Approximate values: calculated results with some random noise added.

What does approximate HSE give for the trap depth Ec − Et (3+/+) of C on N's site next to Li on Ga's site in wurtzite GaN (P63mc) (remark: C_N–Li_Ga(+3) can rearrange into a lower defect; C_N–Li_Ga can rearrange into a lower defect)? about 1.69 eV.
Our approximate HSE estimate of the trap depth Ec − Et (+/0) for a vacant hafnium site next to a vacant oxygen site in monoclinic hafnium oxide (remark: the host may rearrange around v_Hf–v_O(+1); the host may rearrange around v_Hf–v_O(0)) is about 4.60 eV.
Q: What is the approximate HSE trap depth Ec − Et (3+/+) for a boron substitutional on beryllium next to a vacant oxygen site in alpha-beryllium oxide (remark: B_Be–v_O can rearrange into a lower defect)? A: about 6.40 eV.
We report the approximate HSE trap depth Ec − Et (-/3-) for a carbon substitutional on oxygen next to a hafnium substitutional on aluminum in α-alumina (R-3c) (remark: C_O–Hf_Al(-3) has rearranged away from the named sites; the host may rearrange around C_O–Hf_Al(-3)) as about -0.27 eV.
Modelling a scandium substitutional on hafnium in monoclinic hafnium oxide (P21/c) with approximate HSE, one finds that the trap depth Ec − Et (0/-) is about 5.38 eV.
For reference, the approximate HSE trap depth Ec − Et (2+/+) for a chlorine substitutional on sulfur next to a fluorine substitutional on sulfur in molybdenite (molybdenum disulfide) (P63/mmc) (remark: Cl_S–F_S(+2) has its parts in two layers) is about 0.98 eV.
With the approximate HSE functional, the trap depth Ec − Et (2-/3-) for a silicon substitutional on antimony next to a vacant gallium site in zincblende gallium antimonide (remark: Si_Sb–v_Ga can rearrange into a lower defect) works out to 0.46 eV.
The approximate HSE prediction for the trap depth Ec − Et (2+/+) of a titanium substitutional on hafnium next to a vacant oxygen site in tetragonal hafnium silicate (I41/amd) is 4.50 eV.
For the trap depth Ec − Et (0/-) of a hafnium substitutional on yttrium in bixbyite yttrium oxide, approximate HSE yields 0.1 eV.
